Machine-learning estimates, not calculations

estimated r²SCAN+rVV10 gives orthorhombic ZrSi(001)/D022 NbGa3(001) an ideal work of separation of 2.8 J m-2.
estimated r²SCAN+rVV10 predicts that the CaF2(110)–Zn(0001) interface (remark: this method failed a lab check: a work of adhesion's change between two substrates) has an ideal work of separation of 0.48 J m-2.
estimated r²SCAN+rVV10 gives P4/mmm MnPt(101) on Cmcm BaPdS2(110) (remark: this method failed a lab check: work of separation) an ideal work of separation of 1.46 J m-2.
estimated r²SCAN+rVV10 gives cubic MgAu(100)/hexagonal HfB2(10-11) an ideal work of separation of 2.32 J m-2.